The numbers that follow are not calculations or measurements: all are machine-learned estimates of what the specified method would give. Some random noise has been added.

Next is Ta(110) on BaO(110) (rock salt structure) with an amount of H equivalent to 1.09 ML trapped beneath the film (remark: this method failed a lab check: a work of adhesion's change between two substrates), where ML-predicted r2SCAN+rVV10 puts the impurity-modified work of separation at 1.03 J/m².
Within the ML-predicted r2SCAN+rVV10 approximation, the relaxed work of adhesion for Ta(110) on rock salt-type BaO(110) with 1.4e15 atoms/cm² of H where the two meet (remark: this method failed a lab check: a work of adhesion's change between two substrates) takes the value about 1.0 J/m2.
According to ML-predicted r2SCAN, the film-substrate work of separation (including relaxation, with the impurity remaining on the surface where it is more stable) for Nb(110) on Al2O3(11-20) (corundum structure) with 1.1e15 atoms/cm² of S between them (remark: not checked against measurements) equals about 0.1 J/m².
ML-predicted r2SCAN+rVV10 | Cd(0001) on TiO2-ended cubic perovskite-type BaTiO3(001) with 1.2e15 S atoms per square centimetre between them (remark: this method failed a lab check: a work of adhesion's change between two substrates) | work of separation (relaxed, with the impurity staying on whichever surface gives the lower energy) | about 0.35 J/m²
Note on the V(110)-on-lithium niobate-type LiTaO3(10-10) interface carrying C at 0.55 monolayer coverage (remark: this method failed a lab check: a work of adhesion's change between two substrates): work of separation (relaxed, with the impurity staying on whichever surface gives the lower energy) with ML-predicted r2SCAN+rVV10 is 1.50 J/m2.
With the ML-predicted r2SCAN functional, the relaxed separation energy per unit area for In(101) on VB(111) (CrB structure) with Cl at 0.44 monolayer coverage trapped beneath the film (remark: not checked against measurements) works out to 1.04 J/m2.
System: W(110)/ScB2(10-11) (aluminium diboride structure) with Cr at 7.2 atoms per nm² between film and substrate (remark: not checked against measurements); functional: ML-predicted r2SCAN; work of separation: about 3.8 J/m2.
